Surrogate-model predictions for real and hypothetical materials.

At the ML model of a dielectric-dependent hybrid with spin–orbit coupling level, the La₀.₅Y₀.₅AlO₃/YScO₃ heterojunction grown on LSAT(001) (remark: this method failed a lab check) shows an electron barrier from the first layer into the second of 0.2 eV.

At the ML model of a dielectric-dependent hybrid with spin–orbit coupling level, the SrHfO₃/KTaO₃ heterojunction grown on SrTiO₃(001) (remark: this method failed a lab check) shows an electron barrier from the first layer into the second of -2.4 eV.

According to an ML model of a dielectric-dependent hybrid with spin–orbit coupling, the β-(Al₀.₇₅In₀.₂₅)₂O₃/β-Al₀.₇₅In₀.₂₅GaO₃ heterojunction grown on β-Al₀.₇₅In₀.₅Ga₀.₇₅O₃(−201) (remark: this method failed a lab check) has an electron barrier from the first layer into the second of -0.5 eV.

At the ML model of a dielectric-dependent hybrid with spin–orbit coupling level, the SrHfO₃/CaSnO₃ heterojunction grown on SrTiO₃(001) (remark: this method failed a lab check) shows an electron barrier from the first layer into the second of -1.6 eV.

At the ML model of a dielectric-dependent hybrid with spin–orbit coupling level, PbSnO3/Y0.5Bi0.5Sc0.25In0.75O3 on BiScO3(001) (remark: this method failed a lab check) shows an electron barrier from the first layer into the second of 1.4 eV.

According to an ML model of a dielectric-dependent hybrid with spin–orbit coupling, the β-AlIn₀.₅Ga₀.₅O₃/β-Al₀.₅In₀.₂₅Ga₁.₂₅O₃ heterojunction grown on β-Ga₂O₃(001) (remark: this method failed a lab check) has an electron barrier from the first layer into the second of 0.1 eV.

At the ML model of a dielectric-dependent hybrid with spin–orbit coupling level, La0.5Bi0.5ScO3/PbTiO3 on Ba0.5Pb0.5Hf0.75Ti0.25O3(001) (remark: this method failed a lab check) shows an electron barrier from the first layer into the second of -1.2 eV.

At the ML model of a dielectric-dependent hybrid with spin–orbit coupling level, β-Al0.75In0.5Ga0.75O3/β-AlGaO3 on β-Al0.75Ga1.25O3(001) (remark: this method failed a lab check) shows an electron barrier from the first layer into the second of 1.0 eV.

At the ML model of a dielectric-dependent hybrid with spin–orbit coupling level, the Ba₀.₅Pb₀.₅Sn₀.₅Ti₀.₅O₃/SrZrO₃ heterojunction grown on CaZrO₃(001) (remark: this method failed a lab check) shows an electron barrier from the first layer into the second of 1.2 eV.

At the ML model of a dielectric-dependent hybrid with spin–orbit coupling level, PbSnO3/K0.5Na0.5Ta0.75Nb0.25O3 on KNbO3(001) (remark: this method failed a lab check) shows an electron barrier from the first layer into the second of -0.1 eV.

According to an ML model of a dielectric-dependent hybrid with spin–orbit coupling, β-Al1.5Ga0.5O3/β-Al0.5In0.25Ga1.25O3 on β-AlGaO3(001) (remark: this method failed a lab check) has an electron barrier from the first layer into the second of -1.2 eV.

According to an ML model of a dielectric-dependent hybrid with spin–orbit coupling, the PbHfO₃/K₀.₅Ag₀.₅TaO₃ heterojunction grown on KTaO₃(001) (remark: this method failed a lab check) has an electron barrier from the first layer into the second of -0.1 eV.

According to an ML model of a dielectric-dependent hybrid with spin–orbit coupling, the β-Al₁.₂₅In₀.₅Ga₀.₂₅O₃/β-Al₀.₅In₀.₂₅Ga₁.₂₅O₃ heterojunction grown on β-Al₀.₅Ga₁.₅O₃(−201) (remark: this method failed a lab check) has an electron barrier from the first layer into the second of -0.3 eV.

According to an ML model of a dielectric-dependent hybrid with spin–orbit coupling, the LaScO₃/SrSn₀.₅Ti₀.₅O₃ heterojunction grown on La₀.₅Bi₀.₅LuO₃(001) (remark: this method failed a lab check) has an electron barrier from the first layer into the second of -1.5 eV.

At the ML model of a dielectric-dependent hybrid with spin–orbit coupling level, the β-(Al₀.₂₅Ga₀.₇₅)₂O₃/β-AlIn₀.₅Ga₀.₅O₃ heterojunction grown on β-Al₀.₇₅Ga₁.₂₅O₃(−201) (remark: this method failed a lab check) shows an electron barrier from the first layer into the second of -0.1 eV.

According to an ML model of a dielectric-dependent hybrid with spin–orbit coupling, the β-(In₀.₁₂₅Ga₀.₈₇₅)₂O₃/β-Al₀.₂₅In₀.₅Ga₁.₂₅O₃ heterojunction grown on β-Al₀.₅Ga₁.₅O₃(010) (remark: this method failed a lab check) has an electron barrier from the first layer into the second of -0.1 eV.

At the ML model of a dielectric-dependent hybrid with spin–orbit coupling level, the BaZr₀.₇₅Ti₀.₂₅O₃/YSc₀.₂₅In₀.₇₅O₃ heterojunction grown on Ca₀.₅Pb₀.₅Zr₀.₅Ge₀.₅O₃(001) (remark: this method failed a lab check) shows an electron barrier from the first layer into the second of 1.4 eV.

At the ML model of a dielectric-dependent hybrid with spin–orbit coupling level, the Ba₀.₅Ca₀.₅ZrO₃/La₀.₅Bi₀.₅In₀.₅Y₀.₅O₃ heterojunction grown on PbZr₀.₂₅Hf₀.₇₅O₃(001) (remark: this method failed a lab check) shows an electron barrier from the first layer into the second of -0.2 eV.

According to an ML model of a dielectric-dependent hybrid with spin–orbit coupling, the KNbO₃/KTa₀.₂₅Nb₀.₇₅O₃ heterojunction grown on K₀.₅Na₀.₅Ta₀.₇₅Nb₀.₂₅O₃(001) (remark: this method failed a lab check) has an electron barrier from the first layer into the second of 0.1 eV.

According to an ML model of a dielectric-dependent hybrid with spin–orbit coupling, the BiScO₃/LaSc₀.₇₅In₀.₂₅O₃ heterojunction grown on NdGaO₃(001) (remark: this method failed a lab check) has an electron barrier from the first layer into the second of 2.0 eV.

At the ML model of a dielectric-dependent hybrid with spin–orbit coupling level, the La₀.₅Bi₀.₅ScO₃/KTa₀.₇₅Nb₀.₂₅O₃ heterojunction grown on GdScO₃(001) (remark: this method failed a lab check) shows an electron barrier from the first layer into the second of -1.3 eV.

At the ML model of a dielectric-dependent hybrid with spin–orbit coupling level, the SrHfO₃/LaAl₀.₅Sc₀.₅O₃ heterojunction grown on LaScO₃(001) (remark: this method failed a lab check) shows an electron barrier from the first layer into the second of 0.3 eV.

At the ML model of a dielectric-dependent hybrid with spin–orbit coupling level, the Ba₀.₅Ca₀.₅Zr₀.₇₅Ge₀.₂₅O₃/BaSn₀.₅Ge₀.₅O₃ heterojunction grown on Ba₀.₅Pb₀.₅HfO₃(001) (remark: this method failed a lab check) shows an electron barrier from the first layer into the second of -3.6 eV.

According to an ML model of a dielectric-dependent hybrid with spin–orbit coupling, the PbHf₀.₂₅Ge₀.₇₅O₃/SrHf₀.₅Sn₀.₅O₃ heterojunction grown on NdGaO₃(001) (remark: this method failed a lab check) has an electron barrier from the first layer into the second of 2.5 eV.

According to an ML model of a dielectric-dependent hybrid with spin–orbit coupling, the Ca₀.₅Pb₀.₅Zr₀.₅Hf₀.₅O₃/LaGa₀.₂₅Y₀.₇₅O₃ heterojunction grown on SrSnO₃(001) (remark: this method failed a lab check) has an electron barrier from the first layer into the second of 1.0 eV.

According to an ML model of a dielectric-dependent hybrid with spin–orbit coupling, the β-AlIn₀.₂₅Ga₀.₇₅O₃/β-(Al₀.₇₅Ga₀.₂₅)₂O₃ heterojunction grown on β-Al₀.₂₅In₀.₂₅Ga₁.₅O₃(001) (remark: this method failed a lab check) has an electron barrier from the first layer into the second of 0.7 eV.

According to an ML model of a dielectric-dependent hybrid with spin–orbit coupling, the Ba₀.₅Pb₀.₅HfO₃/LaLuO₃ heterojunction grown on LaLuO₃(001) (remark: this method failed a lab check) has an electron barrier from the first layer into the second of 2.4 eV.

At the ML model of a dielectric-dependent hybrid with spin–orbit coupling level, the β-AlIn₀.₂₅Ga₀.₇₅O₃/β-Al₁.₂₅In₀.₅Ga₀.₂₅O₃ heterojunction grown on β-Ga₂O₃(010) (remark: this method failed a lab check) shows an electron barrier from the first layer into the second of -0.2 eV.

At the ML model of a dielectric-dependent hybrid with spin–orbit coupling level, LaAl0.5Sc0.5S3/Sr0.5Pb0.5TiO3 on K0.5Ag0.5NbO3(001) (remark: this method failed a lab check) shows an electron barrier from the first layer into the second of -1.4 eV.

According to an ML model of a dielectric-dependent hybrid with spin–orbit coupling, the β-(Al₀.₃₇₅Ga₀.₆₂₅)₂O₃/β-(Al₀.₇₅In₀.₂₅)₂O₃ heterojunction grown on β-Ga₂O₃(001) (remark: this method failed a lab check) has an electron barrier from the first layer into the second of 0.2 eV.

According to an ML model of a dielectric-dependent hybrid with spin–orbit coupling, the K₀.₅Na₀.₅TaO₃/K₀.₅Ag₀.₅Ta₀.₅Sb₀.₅O₃ heterojunction grown on Sr₀.₅Ca₀.₅SnO₃(001) (remark: this method failed a lab check) has an electron barrier from the first layer into the second of 0.8 eV.

According to an ML model of a dielectric-dependent hybrid with spin–orbit coupling, the SrZr₀.₇₅Sn₀.₂₅O₃/PbHfO₃ heterojunction grown on BiScO₃(001) (remark: this method failed a lab check) has an electron barrier from the first layer into the second of -1.6 eV.